Estimated by a model fitted to DFT

Compound  Functional  Remark  Work of separation [J m-2]
hexagonal Zr$_{5}$Si$_{3}$(0001)/hexagonal TaB$_{2}$(0001) interface  ML-r2SCAN+rVV10  -  4.5
C2/c CaGa4O7(100) on I41/amd NbBO4(110)  ML-r2SCAN+rVV10  -  1.5
cubic MgTe$_{2}$(110)/rock-salt KI(110) interface  ML-r2SCAN+rVV10  -  0.5
tetragonal BaO$_{2}$(001)/skutterudite IrAs$_{3}$(110) interface  ML-r2SCAN+rVV10  -  0.9
Pt3Sn(111) on OsO2(110) (rutile structure)  ML-r2SCAN+rVV10  this method has passed no lab check, and failed one on pairs that react  2.1
delafossite PtCoO$_{2}$(0001)/orthorhombic HfSi(210) interface  ML-r2SCAN+rVV10  -  5.9
cubic YZn(110)/fcc Pt(111) interface  ML-r2SCAN+rVV10  -  4.6
tetragonal MoSi$_{2}$(110)/orthorhombic Cr$_{3}$C$_{2}$(001) interface  ML-r2SCAN+rVV10  -  4.4
P42/nmc Nb4O5(201) on P63/mmc Hf3Al3C5(0001)  ML-r2SCAN+rVV10  -  3.3
TiO2 (112) (I41/amd)/Cu2ZnGeS4 (001)  ML-r2SCAN+rVV10  -  0.5
Fd-3m LuIr2(110) on Pnma Ru2Si(010)  ML-r2SCAN+rVV10  -  4.6
cubic Gd$_{2}$O$_{3}$(110)/antiperovskite Sr$_{3}$BiN(110) interface  ML-r2SCAN+rVV10  -  1.5
P21/c LaTaO4(100) on I4/mmm Sr2TiO4(001)  ML-r2SCAN+rVV10  -  1.4
monoclinic InTaO$_{4}$(010)/ferroelectric orthorhombic ZrO$_{2}$(110) interface  ML-r2SCAN+rVV10  -  1.9
cubic KHgF$_{3}$(100)/pyrochlore Gd$_{2}$Ti$_{2}$O$_{7}$(100) interface  ML-r2SCAN+rVV10  -  1.5
hexagonal Mo$_{2}$GaC(0001)/cubic GaAs(111)B interface  ML-r2SCAN+rVV10  this method failed a lab check: work of separation  3.5